Learned estimates of DFT results for known or invented materials (not simulated directly).

Calculations on the Sb vacancy (V_Sb) in hexagonal tripotassium antimonide with ML-r2SCAN+rVV10 with HSE06 band edges (remark: further charges may be stable) yield an E(0/1+) - E_VBM of 1.0 eV.
Calculations on a S self-interstitial (S_i) in ZnGaPS (space group R3m) with ML-r2SCAN with HSE06 band edges (remark: further charges may be stable) yield an E(0/1+) - E_VBM of 0.5 eV.